All values below are estimates from a machine-learned model of what the named method would give, not calculations or measurements. Some random noise has been added.

For the interstitial trapping energy for the vacancy-centred Mg2V cluster in diamond-cubic Ge (Fd-3m) after capturing the Co_i defect (remark: all defects neutral), the ML-estimated HSE06 value is 2.10 eV.
For the neutral complex binding energy for substitutional sulfur on the Mo site directly beside chromium on the Te sublattice in 1L MoTe$_{2}$, the ML-estimated HSE06 value is 2.32 eV.
ML-estimated HSE06 E_b (positive means attraction) for neutral defects for the P_Se–Mo_Zn complex in cubic zinc(II) selenide: 3.01 eV.
In the ML-estimated r2SCAN description of a layer of Sb(0001) on a substrate of Si-ended W$_{5}$Si$_{3}$(110) (W5Si3 structure) with sulfur at 2.00 monolayer coverage sandwiched between them (remark: not checked against measurements), the relaxed adhesion energy (work per area to split the interface, minimized over which surface keeps the impurity) is 0.4 J/m^2.
